Neural-network predictions for possibly hypothetical materials (not simulated directly):

non-crystalline 65TiO₂-26.4ZrO₂-7.1SiO₂-1.5La₂O₃ (mol%) / ML-r2SCAN+rVV10 (remark: a learned potential made the glass) / cation coordination number (mean): 5.85
α-Nd₂S₃(100) covered by hexagonal WN(101̄0) / ML-r2SCAN+rVV10 with HSE06 band edges (remark: this method failed a lab check; 4f levels left out) / p-SBH: 1.42 eV
BaLi₂MgF₆ [P2₁/c, no. 14] / ML-r2SCAN shifted to the HSE06 gap / direct-transition absorption coefficient α(589 nm): 0.0 per μm
Ba₉Hf₃Al₄ [P4/mmm, no. 123] / ML-r2SCAN meta-GGA / Young modulus: 31.4 GPa